Estimated by a model fitted to DFT

crystal  space group  case  theory  migration barrier [eV]
SiC  F-43m  Mo interstitial carrying total charge +2, 3C  estimated r2SCAN  2.52